{"formula": "CdCN2(11-20) [R-3m]/CuInS2(101) [I-42d] junction", "xc": "ML-r2SCAN+rVV10 with HSE06 band edges", "conduction band step from the substrate to the film [eV]": 1.66}
{"formula": "HfSe3(001) [P21/m]/Sr3P2O8(01-12) [R-3m] junction", "xc": "ML-r2SCAN+rVV10 with HSE06 band edges", "conduction band step from the substrate to the film [eV]": -5.17}
{"formula": "Ba2NF(10-14) [R-3m]/SrHfO3(101) [Pnma] junction", "xc": "ML-r2SCAN+rVV10 with HSE06 band edges", "conduction band step from the substrate to the film [eV]": -1.45}
{"formula": "YNiBi(110) [F-43m]/GaN(110) [F-43m] junction", "xc": "ML-r2SCAN+rVV10 with HSE06 band edges", "conduction band step from the substrate to the film [eV]": -0.64}
{"formula": "NaBr(100) [Fm-3m]/Si(111) [Fd-3m] junction", "xc": "ML-r2SCAN+rVV10 with HSE06 band edges", "conduction band step from the substrate to the film [eV]": 1.03}
{"formula": "KCl(110) [Fm-3m]/SnO2(110) [P42/mnm] junction", "xc": "ML-r2SCAN+rVV10 with HSE06 band edges", "conduction band step from the substrate to the film [eV]": 3.54}
{"formula": "BaF2(111) [Fm-3m]/BaWO4(101) [I41/a] junction", "xc": "ML-r2SCAN+rVV10 with HSE06 band edges", "conduction band step from the substrate to the film [eV]": 0.86}
{"formula": "CsAu(110) [Pm-3m]/GeTe(111) [Fm-3m] junction", "xc": "ML-r2SCAN+rVV10 with HSE06 band edges", "conduction band step from the substrate to the film [eV]": -0.15}